Surrogate-model predictions.

## CaCdVO₃Te (111) surface in P4/nmm
ML-r²SCAN results
work function: 3.98 eV

## S2Sb2Te3 in R-3m
ML-HSE results
estimated VBM–CBM gap: 0.03 eV

## VPd3 on GaSb(110)
ML-r2SCAN with HSE06 band edges results
remark: this method failed a lab check
n-type SBH: 0.41 eV

## KBiSnS₃ in P2₁/m
ML-r2SCAN+rVV10 results
me*: 0.41 m0

## Nb₃Se₂S₄ in C2/m, neutral S vacancy (V_S), sulfur chemical potential at its upper limit
ML-r2SCAN+rVV10 results
formation enthalpy: 2.45 eV

## Zr₄Mn₃Rh (013) surface in Pmmm
ML-r2SCAN+rVV10 results
work function: 3.91 eV

## SrMg3GeN4 in I41/a
ML-r2SCAN+rVV10 results
isotope-pure κph at T = 300 K, averaged over directions (BTE, r2SCAN): 4.0 W/(m·K)

## Cd₂SeS in P3m1, vanadium incorporated on the Cd sublattice, Δμ at the growth limit of lowest defect ΔHf
ML-r2SCAN+rVV10 with HSE06 band edges results
remark: further charges may be stable
formation energy with the Fermi level at midgap: 0.82 eV

## Sm(IO₃)₃·2H₂O in P-1
ML-r2SCAN+rVV10 results
mh*: 6.1 m0

## Nb₂Rh₂InSb in I-42d
ML-r²SCAN results
shear modulus: 68 GPa

## GdScSe₃ in R3m
ML-r2SCAN+rVV10 results
K0: 38.3 GPa

## Cs₃Rh₂Br₉ in P6₃/mmc
ML-r2SCAN+U+rVV10 and HSE06 results
ε(0): 5.66

## TlCaF3 in Pnma, at 300 K
ML-r2SCAN+U+rVV10 results
isotopically pure lattice thermal conductivity: 0.87 W/(m·K)

## Sc₄PdSn₅ in C2/m
ML-r²SCAN results
shear modulus: 32.6 GPa

## Ti₅Re₂O₁₄ in P2₁/c
ML-r²SCAN results
heat of formation: -2.80 eV atom⁻¹

## Te-Ge-Tl glass (10 at.% Ge and 6 at.% Tl, balance Te)
an ML model of a learned potential results
density: 5.70 g cm⁻³

## rhombohedral BaTiF₆(11-20)/trigonal La₂O₂Se(0001) heterostructure
ML-r2SCAN+rVV10 with HSE06 band edges results
valence-band edge of BaTiF₆ above that of La₂O₂Se: -5.40 eV

## Be7TiN6 in P-4m2, (110) surface
ML-r²SCAN results
specific surface energy: 1.66 J m⁻²

## half-Heusler YNiSb(110) with a perovskite PrScO₃(100) overlayer
ML-r2SCAN+rVV10 results
remark: this method failed a lab check
W_sep: 1.64 J m⁻²

## hexagonal AuSn(10-11) with an orthorhombic GeAsSe(001) overlayer, fit 2
ML-r2SCAN+rVV10 results
remark: this method failed a lab check
W_sep: 0.62 J m⁻²

## BaCr2Al20 in Fd-3m, neutral Ba vacancy, Ba-rich
ML-r²SCAN results
formation enthalpy: 2.03 eV

## β-Al0.25Ga1.75O3/β-Al1.25In0.25Ga0.5O3 on β-AlGaO3(001)
an ML model of a dielectric-dependent hybrid with spin–orbit coupling results
remark: this method failed a lab check
valence-band edge of β-Al₀.₂₅Ga₁.₇₅O₃ above that of β-Al₁.₂₅In₀.₂₅Ga₀.₅O₃: 0.16 eV

## SrPd₅Fe₂ in Immm
ML-r²SCAN results
estimated VBM–CBM gap: 0.00 eV

## Ag2CdGeSe4 in I-42m
ML-r2SCAN+rVV10 results
orientation-averaged linear expansion coefficient α(300 K): 4.9 ppm/°C